According to ML-r²SCAN+rVV10 with HSE06 band edges, P21/m ZrTe3(001) on F-43m InAs(110) (remark: this method failed a lab check) has an E_F − E_v at the interface of 0.18 eV.
At the ML-r²SCAN+rVV10 with HSE06 band edges level, B2 PrCd (110) on cubic ZnS (110) (remark: this method failed a lab check; 4f levels left out) shows an E_F − E_v at the interface of 2.35 eV.
According to ML-r²SCAN+rVV10 with HSE06 band edges, Im-3m Ta(100) on I4/mmm SnF4(001) (remark: this method failed a lab check) has an E_F − E_v at the interface of 5.46 eV.
According to ML-r²SCAN+rVV10 with HSE06 band edges, cubic ScSb (100) on trigonal CaZn₂As₂ (0001) (remark: this method failed a lab check) has an E_F − E_v at the interface of 0.22 eV.
According to ML-r²SCAN+rVV10 with HSE06 band edges, cubic TiC (100) on cubic CaS (100) (remark: this method failed a lab check) has an E_F − E_v at the interface of 1.50 eV.
At the ML-r²SCAN+rVV10 with HSE06 band edges level, Pnma TiSi(110) on Pnma ThS2(011) (remark: this method failed a lab check) shows an E_F − E_v at the interface of 1.61 eV.
According to ML-r²SCAN+rVV10 with HSE06 band edges, orthorhombic NiSi (111) on cubic ZnSe (110) (remark: this method failed a lab check) has an E_F − E_v at the interface of 1.34 eV.
According to ML-r²SCAN+rVV10 with HSE06 band edges, cubic ZrC (100) on cubic NaF (100) (remark: this method failed a lab check) has an E_F − E_v at the interface of 6.04 eV.
At the ML-r²SCAN+rVV10 with HSE06 band edges level, orthorhombic Pd₇Se₄ (100) on tetragonal PdS (101) (remark: this method failed a lab check) shows an E_F − E_v at the interface of 0.88 eV.
At the ML-r²SCAN+rVV10 with HSE06 band edges level, P-Ti₃AlC (110) on InSe (0001) (P6̄m2) (remark: this method failed a lab check) shows an E_F − E_v at the interface of 0.40 eV.
At the ML-r²SCAN+rVV10 with HSE06 band edges level, Fm-3m NbC(100) on P3121 BiPO4(10-10) (remark: this method failed a lab check) shows an E_F − E_v at the interface of 3.73 eV.
According to ML-r²SCAN+rVV10 with HSE06 band edges, cubic YH₂ (111) on 4H SiC (101̄0) (remark: this method failed a lab check) has an E_F − E_v at the interface of 1.61 eV.
According to ML-r²SCAN+rVV10 with HSE06 band edges, tetragonal MoO₂ (100) on monoclinic HfSe₃ (001) (remark: this method failed a lab check) has an E_F − E_v at the interface of -0.01 eV.
According to ML-r²SCAN+rVV10 with HSE06 band edges, Fe2P-type Pd₂Si (101̄0) on tetragonal ZnGeAs₂ (110) (remark: this method failed a lab check) has an E_F − E_v at the interface of 0.34 eV.
At the ML-r²SCAN+rVV10 with HSE06 band edges level, cubic LaMg₂ (100) on high-temperature BaSiO₃ (001) (remark: this method failed a lab check) shows an E_F − E_v at the interface of 5.43 eV.
According to ML-r²SCAN+rVV10 with HSE06 band edges, I4/mmm Y2BiO2(001) on C2221 Y3TaO7(110) (remark: this method failed a lab check) has an E_F − E_v at the interface of 4.40 eV.
According to ML-r²SCAN+rVV10 with HSE06 band edges, tetragonal Cr₅B₃ (001) on tetragonal Bi₂OS₂ (001) (remark: this method failed a lab check) has an E_F − E_v at the interface of 1.32 eV.
At the ML-r²SCAN+rVV10 with HSE06 band edges level, orthorhombic Ni₂Si (101) on tetragonal AlInP₂ (100) [zincblende (110)] (remark: this method failed a lab check) shows an E_F − E_v at the interface of 1.20 eV.
According to ML-r²SCAN+rVV10 with HSE06 band edges, GdFeO3-type SrRuO₃ (010) on hexagonal WS₂ (0001) (remark: this method failed a lab check) has an E_F − E_v at the interface of 1.01 eV.
According to ML-r²SCAN+rVV10 with HSE06 band edges, cubic YPd₃ (100) on trigonal La₂O₃ (0001) (remark: this method failed a lab check) has an E_F − E_v at the interface of 3.29 eV.
According to ML-r²SCAN+rVV10 with HSE06 band edges, fcc Cu (110) on B1 CdO (100) (remark: this method failed a lab check) has an E_F − E_v at the interface of 1.88 eV.
According to ML-r²SCAN+rVV10 with HSE06 band edges, cubic NiMnSb (111) on trigonal CaMg₂Bi₂ (0001) (remark: this method failed a lab check) has an E_F − E_v at the interface of -0.12 eV.
According to ML-r²SCAN+rVV10 with HSE06 band edges, orthorhombic SrSn (001) on orthorhombic Sc₂S₃ (001) (remark: this method failed a lab check) has an E_F − E_v at the interface of 1.69 eV.
According to ML-r²SCAN+rVV10 with HSE06 band edges, P63/mmc Ti3SiC2(10-12) on I-4 ZnAl2Te4(100) (remark: this method failed a lab check) has an E_F − E_v at the interface of 0.97 eV.
At the ML-r²SCAN+rVV10 with HSE06 band edges level, cubic ZrRh₃ (110) on rhombohedral BiI₃ (011̄2) (remark: this method failed a lab check) shows an E_F − E_v at the interface of 1.51 eV.
At the ML-r²SCAN+rVV10 with HSE06 band edges level, Pbam Y4C5(010) on P-4m2 Si3Ge(110) [diamond structure (100)] (remark: this method failed a lab check) shows an E_F − E_v at the interface of 0.34 eV.
At the ML-r²SCAN+rVV10 with HSE06 band edges level, P63/mmc Dy(10-10) on Pn-3m SiC2N4(110) (remark: this method failed a lab check; 4f levels left out) shows an E_F − E_v at the interface of 3.46 eV.
According to ML-r²SCAN+rVV10 with HSE06 band edges, NiAs-type RhTe (101̄0) on trigonal CaZn₂P₂ (101̄1) (remark: this method failed a lab check) has an E_F − E_v at the interface of 0.07 eV.
According to ML-r²SCAN+rVV10 with HSE06 band edges, α-Co₂Si (001) on tetragonal WO₃ (001) (remark: this method failed a lab check) has an E_F − E_v at the interface of 2.38 eV.
According to ML-r²SCAN+rVV10 with HSE06 band edges, TaN (112̄0) (P6̄2m) on tetragonal Cu₂HgSiTe₄ (001) (remark: this method failed a lab check) has an E_F − E_v at the interface of 0.04 eV.
According to ML-r²SCAN+rVV10 with HSE06 band edges, tetragonal TiAl (110) on orthorhombic Na₂PtO₂ (001) (remark: this method failed a lab check) has an E_F − E_v at the interface of 1.96 eV.
According to ML-r²SCAN+rVV10 with HSE06 band edges, Pm-3m CoGa(110) on Cmce Ba5Sb4(201), fit 2 (remark: this method failed a lab check) has an E_F − E_v at the interface of 0.43 eV.